In place of calculations or measurements, all entries below give a machine-learned model's estimate of what the named method would yield. Some random noise has been added.

If you need the binding energy of the complex (neutral pair from neutral constituents, positive means attraction) for the scandium-cobalt pair (Scᵢ–Coᵢ) in corundum (Al₂O₃), surrogate HSE06 hybrid DFT gives about 1.7 eV.
[surrogate HSE06 hybrid DFT] The binding energy (drop in energy from two distant neutral defects to one neutral pair) for the 1NN complex of Bi on the W sublattice with a single Ag atom replacing W in 1L WS2 is 0.9 eV.
The value we adopt for the surrogate r2SCAN meta-GGA interfacial work of separation of Al (111) in contact with HfSi2 (101) across an interface containing 2.0 O atoms per square nanometre (remark: not checked against measurements) is about 1.5 J/m2.
Checked the surrogate HSE06 hybrid DFT complex binding energy (neutral pair from neutral constituents, > 0 is attractive) for N on C's site next to interstitial Pd in 4H-SiC (P63mc) and got 2.0 eV.
